Estimates for ideal, clean interfaces

orthorhombic Ba2ZnBi2 (010)/tetragonal PtS (101) interface; ML-predicted r2SCAN+rVV10; work of separation (WoS): 1.21 J/m^2
Fm-3m Pd(110) on I4/mmm BaO2(001); ML-predicted r2SCAN+rVV10 (remark: this method failed a lab check: work of separation); work of separation (WoS): 1.05 J/m^2